Compound  Symmetry  Functional  Refractive index for 589 nm light polarised parallel to the c-axis
ScBa₄Ge₄Br₃N₁₆  P6₃mc  ML-r2SCAN shifted to the HSE06 gap  2.1